# Estimates from a network trained on simulations (not simulated directly)

[ML-r2SCAN] Zr2Pd4CuP3 (P-4m2): imaginary part of the interband dielectric function at 0.75 eV = 37
[ML-r2SCAN] ScTi2Pd9 (P4/mmm): imaginary part of the interband dielectric function at 0.75 eV = 8
[ML-r2SCAN] Au15Ru6Pd4Mn2C12 (Cm, monoclinic): imaginary part of the interband dielectric function at 0.75 eV = 46
[ML-r2SCAN] CaRhBi (P2/m): imaginary part of the interband dielectric function at 0.75 eV = 32
[ML-r2SCAN] U3Co2Ni4 (P-1): imaginary part of the interband dielectric function at 0.75 eV = 70
[ML-r2SCAN] InMn2NiN (P4/mmm, tetragonal): imaginary part of the interband dielectric function at 0.75 eV = 31
[ML-r2SCAN] Mg2Ba3 (P-3m1, trigonal): imaginary part of the interband dielectric function at 0.75 eV = 32
[ML-r2SCAN] AgZn2Nb4Sr (Ia-3, cubic): imaginary part of the interband dielectric function at 0.75 eV = 50
[ML-r2SCAN] Sc3Al4Ge2 (C2): imaginary part of the interband dielectric function at 0.75 eV = 40
[ML-r2SCAN] In4Y3La4 (Immm, orthorhombic): imaginary part of the interband dielectric function at 0.75 eV = 38
[ML-r2SCAN+rVV10] SnCo3SrBaSb4 (P2/m, monoclinic): imaginary part of the interband dielectric function at 0.75 eV = 25
[ML-r2SCAN] Y6Ga2GePt6 (R-3m, rhombohedral): imaginary part of the interband dielectric function at 0.75 eV = 46
[ML-r2SCAN] PdIn8ZnLa5Ba5 (P4/mmm, tetragonal): imaginary part of the interband dielectric function at 0.75 eV = 40
[ML-r2SCAN] Sc5YC6 (C2/m, monoclinic): imaginary part of the interband dielectric function at 0.75 eV = 23
[ML-r2SCAN] Hf3Zn4CdPd6 (Cmmm): imaginary part of the interband dielectric function at 0.75 eV = 50
[ML-r2SCAN] Bi2Au6Sr (Immm, orthorhombic): imaginary part of the interband dielectric function at 0.75 eV = 41
[ML-r2SCAN] InNiY2 (P4/mmm, tetragonal): imaginary part of the interband dielectric function at 0.75 eV = 29
[ML-r2SCAN] La2Nb2In4RuRh (P4/mmm): imaginary part of the interband dielectric function at 0.75 eV = 33
[ML-r2SCAN] Ti2Pt3Si2 (C2/m, monoclinic): imaginary part of the interband dielectric function at 0.75 eV = 32
[ML-r2SCAN] GaTi2N (P63/mmc, hexagonal): imaginary part of the interband dielectric function at 0.75 eV = 30
[ML-r2SCAN] Pd2LaCa2 (F-43m, cubic): imaginary part of the interband dielectric function at 0.75 eV = 41
[ML-r2SCAN] Zn6Ag2Sc (Immm, orthorhombic): imaginary part of the interband dielectric function at 0.75 eV = 61
[ML-r2SCAN] Al3ZnSn2 (R-3m, rhombohedral): imaginary part of the interband dielectric function at 0.75 eV = 115
[ML-r2SCAN] MoPtNi4O (Cmcm, orthorhombic): imaginary part of the interband dielectric function at 0.75 eV = 65
[ML-r2SCAN] Cr2Ni13 (P-1): imaginary part of the interband dielectric function at 0.75 eV = 80
[ML-r2SCAN] Cu4Hf8Ca (I4/mmm, tetragonal): imaginary part of the interband dielectric function at 0.75 eV = 55
[ML-r2SCAN] Pt2NdO4 (I41/a, tetragonal): imaginary part of the interband dielectric function at 0.75 eV = 9
[ML-r2SCAN] Au3PdY2Ge4 (P-4m2, tetragonal): imaginary part of the interband dielectric function at 0.75 eV = 42
[ML-r2SCAN] RhCo3AlTiZr3Ca (P1, triclinic): imaginary part of the interband dielectric function at 0.75 eV = 41
[ML-r2SCAN] Pd3RhHf8 (P4/mmm, tetragonal): imaginary part of the interband dielectric function at 0.75 eV = 37
[ML-r2SCAN] Ti2Ta2Mo3 (C2/m): imaginary part of the interband dielectric function at 0.75 eV = 72
[ML-r2SCAN] Sn4La2Hf3 (P3m1, trigonal): imaginary part of the interband dielectric function at 0.75 eV = 30